Within ML-r²SCAN, the (001) surface of Ag2SbS3 (Immm) is found to have a surface energy per unit area of 0.33 J/m^2.